Estimated by a model fitted to DFT

- HfO2 (space group Pca21), Ag migration by the interstitial mechanism, polar orthorhombic, charge -1: ML-predicted HSE migration barrier 1.2 eV